Predictions of a model fitted to DFT.

[ML-r2SCAN] tetragonal PbMnO4 in I4_1/a: VB1–VB2 splitting in the spin channel of the VBM = 0.02 eV
[ML-r2SCAN] trigonal LaHfIrO6 in P-31c: VB1–VB2 splitting in the spin channel of the VBM = 0.01 eV